Estimated by a model fitted to DFT

When bcc Na(100) on marcasite-type OsSb2(110) is calculated with ML-estimated r²SCAN+rVV10 (remark: this method failed a lab check: work of separation), the work of separation W_sep is 1.18 J/m^2.